Estimated by a model fitted to DFT

## wurtzite ZnO (space group P63mc), nearest-neighbor pair of a F_i interstitial and a Cl atom at an interstitial site
ML-estimated HSE06 results
binding energy (positive if they attract) (Cl_i(+1) + F_i(-1) → Cl_i–F_i(0)): 0.96 eV

## C (space group Fd-3m, No. 227), substitutional Al impurity next to a vanadium interstitial defect
estimated HSE results
Eb (Al_C^× + vanadium_i^•• → (Al_C-vanadium_i)^••, positive = bound): 2.32 eV

## InGaZnO4 (space group P2/m), Cd at an In site beside Al in place of one Zn atom, an ordered alloy
ML-predicted HSE06 results
stabilization energy of the pair in Al_Zn(+1) + Cd_In(0) → Al_Zn–Cd_In(+1): 0.1 eV

## tetragonal SrTiO3 (space group I4/mcm), Be occupying one Ti site immediately neighbouring substitutional Zn on the Ti site
ML-predicted HSE06 results
equilibrium binding energy at the conduction band's bottom: -0.16 eV

## Hf0.5Zr0.5O2 in hafnia's polar orthorhombic form, with Hf and Zr in alternate (001) planes, nearest-neighbor pair of S substituting for O and a Ca_Zr substitution
ML-HSE06 results
pair binding energy (Ca_Zr(-2) + S_O(0) → Ca_Zr–S_O(-2)): 0.21 eV

## β-Si3N4 (space group P63/m), nearest-neighbor pair of In in place of one Si atom and Ge in place of one Si atom
ML-HSE06 results
fixed-charge binding energy for Ge_Si(0) + In_Si(-1) → Ge_Si–In_Si(-1): -0.09 eV

## 2H-MoS2 (space group P63/mmc), N_S substitution beside iodine at a sulfur site
surrogate HSE06 results
binding energy for E_F pinned at the valence band's top: 0.32 eV

## c-Si, Pd on Si's site next to Pd on Si's site
ML-estimated HSE06 results
binding energy of the complex formed via Pd_Si(-1) + Pd_Si(0) → Pd_Si–Pd_Si(-1): 1.25 eV

## monoclinic ZrO2, single Na interstitial paired with the O vacancy at nearest-neighbour distance
estimated HSE06 results
complex binding energy for total charge 0: 0.98 eV

## diamond-cubic Ge, In atom occupying a Ge site paired with a Nb_Ge substitution
ML-predicted HSE06 results
binding energy (positive if they attract) (In_Ge(-1) + Nb_Ge(+1) → In_Ge–Nb_Ge(0)): 0.59 eV

## hafnon (HfSiO4), As occupying one O site directly beside the La_Hf substitutional defect
surrogate HSE06 results
stabilization energy of the pair in As_O(+5) + La_Hf(0) → As_O–La_Hf(+5): 1.79 eV

## wurtzite AlN, Br at a N site paired with Fe replacing an Al atom
ML-HSE06 results
binding energy, neutral complex from neutral partners: 2.35 eV